1. AuS₃Sb [P2₁/c]: ML-r²SCAN+rVV10 mh* 0.90 m₀
2. MgNi₃O₄ [Cm]: ML-B3LYP (remark: without LO-TO splitting) highest-frequency Γ mode without LO–TO splitting 605 cm-1
3. Ba₃IrO₆ [R-3]: ML-HSE clamped-ion dielectric permittivity ε(∞) 4.40
4. crystalline HfTaN₂/a-SiO₂: ML-r²SCAN (remark: a learned potential made the glass; this method failed a lab check) gate electrode EWF 4.52 eV
5. film of Cu₃Au(111) on BaO-terminated cubic perovskite-structured BaZrO₃(001): ML-r²SCAN+rVV10 (remark: this method failed a lab check) work of separation 0.81 J/m^2
6. SrHf0.75Ti0.25O3/Ba0.5Sr0.5HfO3 on LaScO3(001): an ML model of a dielectric-dependent hybrid + spin-orbit coupling (remark: this method failed a lab check) conduction band discontinuity ΔEc (positive if higher in Ba₀.₅Sr₀.₅HfO₃) 0.93 eV
7. film of Au(001) on B-type pentoxide-structured Nb₂O₅(111): ML-r²SCAN+rVV10 with HSE06 band edges electron injection barrier 0.85 eV
8. CaHNaO₄Si [P2₁], iron at the calcium position (Fe_Ca): ML-r²SCAN with HSE06 band edges (remark: further charges may be stable) acceptor ionization energy (0/-) 5.32 eV